Predictions of a model fitted to DFT for real and hypothetical materials (not first-principles results):

When Sc and Ti on each other's sites in Sc2TiC3 (space group P-3m1) (charge: 0) is calculated with ML-DFT-r2SCAN, the formation energy of a close antisite pair is -0.19 eV.
When the (301) facet of KCr$_3$Rh$_4$O$_{12}$ (space group Im$\bar{3}$, no. 204) is calculated with ML-DFT-r2SCAN, the specific surface energy is 1.53 J/m2.
When TeO$_2$(100) [P4$_1$2$_1$2] on Lu$_2$O$_3$(100) [Ia$\bar{3}$] is calculated with ML-r2SCAN+rVV10 with HSE06 band edges, the ΔE$_v$ (TeO$_2$ relative to Lu$_2$O$_3$) is 0.57 eV.
When CuScTeSe (space group P63/mmc) is calculated with ML-DFT-HSE06, the predicted band gap E$_g$ is 0.78 eV.
When the (021) surface of Cu2MgSnTe4 (space group Pmn21) is calculated with ML-r2SCAN+rVV10, the specific surface energy is 0.42 J/m2.
When non-crystalline Ni$_{54}$In$_{13}$K$_9$N$_{24}$ is calculated with ML-DFT-r2SCAN (remark: a learned potential made the glass), the ΔE$_f$ is 0.02 eV/atom.
We ran ML-DFT-r2SCAN on the (101) facet of cadmium diphosphide (space group P2, no. 3) and found that its specific surface energy is 0.61 J/m2.
We ran ML-DFT-r2SCAN on K$_3$Cd$_2$In$_2$FeRhO$_9$ (space group P1, no. 1) and found that its predicted band gap E$_g$ is 0.26 eV.
We ran ML-r2SCAN+rVV10 on two-layer ScCl$_3$ (remark: this method failed a lab check) and found that its energy per unit area required to separate the layers is 0.162 J/m2.
When lutetium monogermanide (space group Pnma, no. 62) is calculated with ML-DFT-r2SCAN, the electron-phonon resistivity at 300 K is 25.6 μΩ-cm.
When La on Hg's site in HgCdTe2 (space group P3m1) is calculated with ML-r2SCAN+rVV10 with HSE06 band edges (remark: further charges may be stable), the (0/+1) CTL above the VBM is 0.60 eV.
We ran ML-RPBE on the (131) facet of Sr$_2$CrGe$_5$ (space group Cmcm, no. 63) and found that its CH$_3$ adsorption energy using the revised PBE functional of Hammer, Hansen and Nørskov is 0.65 eV.
We ran ML-DFT-HSE06 on NiHfW3C12 (space group P213) and found that its predicted band gap E$_g$ is 1.27 eV.
We ran ML-HSE06 + spin-orbit coupling on In0.75Al0.25As/AlP on GaAs(110) (remark: this method failed a lab check) and found that its ΔE$_c$ (AlP relative to In$_{0.75}$Al$_{0.25}$As) is 0.11 eV.
We ran ML-r2SCAN+rVV10 on non-crystalline 95In$_2$O$_3$·5P$_2$O$_5$ (remark: a learned potential made the glass) and found that its mass density is 6.68 g/cm³.
When the (112) facet of WCuAl$_2$ (space group I4/mmm, no. 139) is calculated with ML-RPBE, the adsorption energy of atomic nitrogen at the GGA-RPBE level is -1.12 eV.